- Sc$_5$InCo$_2$As$_2$Pd$_2$ (Fm$\bar{3}$m): ML-r²SCAN reflectivity for light of wavelength 450 nm 44 %
- Hf$_3$V$_2$Pd$_9$Pt$_2$Au$_2$ (Cm): ML-r²SCAN reflectivity for light of wavelength 450 nm 54 %
- Sr$_2$Ga$_2$Ag$_3$ (C2/m): ML-r²SCAN reflectivity for light of wavelength 450 nm 55 %
- Nb$_6$Ni$_{16}$Ge$_7$ (Fm$\bar{3}$m): ML-r²SCAN reflectivity for light of wavelength 450 nm 53 %
- Nb$_{10}$Ge$_6$P (P4/mmm): ML-r²SCAN reflectivity for light of wavelength 450 nm 49 %
- Zr2TiRu5B2 (P4/mbm): ML-r²SCAN reflectivity for light of wavelength 450 nm 56 %
- Sn$_2$TiGa (P4/mmm): ML-r²SCAN reflectivity for light of wavelength 450 nm 60 %
- Sr$_2$NiSn$_8$ (P4/mmm): ML-r²SCAN reflectivity for light of wavelength 450 nm 72 %